# Output of a DFT surrogate for materials that may not exist (not first-principles results)

[ML-DFT (r2SCAN)] FeBa2O4 (I4/mmm, No. 139): ω_p,max = 2.5 eV
[ML-DFT (r2SCAN)] W5O14 (Cmmm): ω_p,max = 4.2 eV
[ML-DFT (r2SCAN)] NbNi6AgBa2 (C2/m, No. 12): ω_p,max = 2.3 eV
[ML-DFT (r2SCAN)] Al3ScPt2 (Pmc21, No. 26): ω_p,max = 5.2 eV
[ML-DFT (r2SCAN)] BaSrGa2Rh2 (P4mm): ω_p,max = 1.9 eV
[ML-r2SCAN+rVV10] VYTe4 (P2/m, No. 10): ω_p,max = 2.8 eV
[ML-DFT (r2SCAN)] Ga2Pd6P (R3, No. 146): ω_p,max = 4.1 eV
[ML-DFT (r2SCAN)] LiDyGe (P-62m): ω_p,max = 1.0 eV
[ML-DFT (r2SCAN)] Pt4Zr3Ca (P4/mmm, No. 123): ω_p,max = 5.7 eV
[ML-DFT (r2SCAN)] Sc2Mg (I4/mmm, No. 139): ω_p,max = 3.3 eV
[ML-DFT (r2SCAN)] Ti17As2Ir3Ru18Rh2 (R3m): ω_p,max = 3.0 eV
[ML-DFT (r2SCAN)] Fe9Hf2La (R-3m, No. 166): ω_p,max = 3.1 eV
[ML-DFT (r2SCAN)] dichromium carbide (Cr2C) (Pmm2, No. 25): ω_p,max = 2.5 eV
[ML-DFT (r2SCAN)] AlPt4Fe5 (P4/mmm, No. 123): ω_p,max = 5.9 eV
[ML-DFT (r2SCAN)] Ca5ZrY4 (P4/mmm, No. 123): ω_p,max = 2.2 eV
[ML-DFT (r2SCAN)] Y3Mg3Si2 (Cmcm): ω_p,max = 2.6 eV
[ML-DFT (r2SCAN)] In4Rh (P4/mmm, No. 123): ω_p,max = 6.8 eV
[ML-DFT (r2SCAN)] ZrKS2 (R-3m, No. 166): ω_p,max = 4.2 eV
[ML-DFT (r2SCAN)] Mg3Zr6Mn2B2Pt5 (Pmmm, No. 47): ω_p,max = 3.1 eV
[ML-DFT (r2SCAN)] Zn2Mn2LaBa (P-3m1, No. 164): ω_p,max = 2.8 eV
[ML-DFT (r2SCAN)] Ti25Sc3Mg2N20 (C2/m, No. 12): ω_p,max = 2.8 eV
[ML-DFT (r2SCAN)] Pd9Co2Ti (P4/mmm, No. 123): ω_p,max = 4.1 eV
[ML-DFT (r2SCAN)] SnRh2Sc6 (Immm, No. 71): ω_p,max = 1.6 eV
[ML-r2SCAN+rVV10] Sn4Pd2Ca3 (C2/m, No. 12): ω_p,max = 4.0 eV
[ML-DFT (r2SCAN)] Ga4In2LuYC2 (P4/mmm, No. 123): ω_p,max = 5.2 eV
[ML-DFT (r2SCAN)] Rh4GaCrZn2Al3 (P4/mmm, No. 123): ω_p,max = 3.8 eV
[ML-DFT (r2SCAN)] MgMoZr (Cmcm, No. 63): ω_p,max = 4.8 eV
[ML-DFT (r2SCAN)] Pt2Ag5 (I4/mmm, No. 139): ω_p,max = 7.1 eV
[ML-DFT (r2SCAN)] VCoIn2 (Immm, No. 71): ω_p,max = 3.2 eV
[ML-DFT (r2SCAN)] GaRhIn2 (P63/mmc, No. 194): ω_p,max = 5.4 eV
[ML-DFT (r2SCAN)] Fe4BaGe6 (I-42m, No. 121): ω_p,max = 1.0 eV
[ML-DFT (r2SCAN)] ScPt2Si3 (C2/m): ω_p,max = 4.3 eV